Estimates for ideal, clean interfaces

ML-predicted r2SCAN+rVV10 gives P4/mmm NbIr(110) on R-3 Pd20Te7(11-20) a work of separation of 3.72 J/m². ML-predicted r2SCAN+rVV10 predicts that Pm-3m PdCu3(111) on C2/c CaAl4O7(100) (remark: this method failed a lab check: work of separation) has a work of separation of 0.89 J/m².